ML-r2SCAN+rVV10 with HSE06 band edges gives the CuAlO$_{2}$ (01$\bar{1}$2)–Sn (100) interface a Schottky barrier to the conduction band of 1.6 eV. ML-r2SCAN+rVV10 gives the ZrSi (210)–CuZn (110) interface (remark: this method failed a lab check) an interfacial work of separation of 2.6 J m⁻². ML-DFT (r2SCAN) gives Ca8InAgPt3Rh3 [Cmcm] a formation energy from the elements of -0.6 eV/atom. ML-HSE06+SOC gives the interface of InGaAs (In fraction 0.125) with AlAsP (P fraction 0.5) grown on GaAs(001) (remark: this method failed a lab check) an E$_{c}$(second layer) - E$_{c}$(first layer) of 0.0 eV. ML-DFT (r2SCAN) predicts that the (10-10) surface of BaCa2N6 [P6/mmm] has an E$_{ads}$(O) from r2SCAN of -0.4 eV. ML-DFT (r2SCAN) predicts that CaMg$_{4}$ZnN$_{4}$ [P$\bar{3}$1m, #162] has a shear modulus of 71 GPa. ML-r2SCAN+rVV10 predicts that amorphous Si61Zr17Sr17Al5 oxide (remark: a learned potential made the glass) has a Young's modulus of 71 GPa. ML-DFT (r2SCAN) gives MoNi$_{4}$Pd [F$\bar{4}$3m, #216] an estimated E$_{gap}$ of 0.0 eV. ML-r2SCAN+rVV10 with HSE06 band edges gives the SiGe (110)/tetragonal GeO$_{2}$ (110) heterojunction an E$_{v}$(film) - E$_{v}$(substrate) of 3.1 eV. ML-hybrid DFT (HSE06) predicts that Fr$_{2}$Be$_{2}$GaCuTe$_{9}$ [P$\bar{1}$, #2] has an estimated E$_{gap}$ of 1.5 eV. ML-hybrid DFT (HSE06) predicts that Sr$_{3}$Si$_{2}$Te$_{2}$H$_{14}$ [C2/c, #15] has an estimated E$_{gap}$ of 3.2 eV. ML-DFT (r2SCAN) predicts that amorphous B$_{2}$O$_{3}$-SiO$_{2}$-Al$_{2}$O$_{3}$-Li$_{2}$O (molar ratio 35.1:50.7:7.5:6.7) (remark: a learned potential made the glass) has a dielectric constant κ (static) of 4.2.